Properties predicted by machine learning for materials that may not exist (not calculations).

Calculations on Ag6 Cu1 Se4 (space group P6₃cm) with ML-r2SCAN+rVV10 yield an interband ε2 (1 eV) of 6.2.